Surrogate-model predictions

surrogate r²SCAN+rVV10 gives CaCu5-type YCo$_{5}$(10$\bar{1}$0) deposited on orthorhombic Ge$_{2}$ON$_{2}$(100) (remark: this method failed a lab check: work of separation) an ideal work of separation (W$_{sep}$) of 3.5 J/m^2. surrogate r²SCAN+rVV10 gives I4/mmm Gd2BiO2(101) on I4/m Nb5Se4(100) an ideal work of separation (W$_{sep}$) of 0.7 J/m^2. surrogate r²SCAN+rVV10 gives CsCl-type HoHg(111) deposited on rhombohedral ferric oxide (0001) (remark: this method failed a lab check: work of separation) an ideal work of separation (W$_{sep}$) of 3.8 J/m^2. surrogate r²SCAN+rVV10 predicts that orthorhombic SrNbO$_{3}$(010) deposited on titanium disilicide (010) (Cmcm) has an ideal work of separation (W$_{sep}$) of 2.6 J/m^2.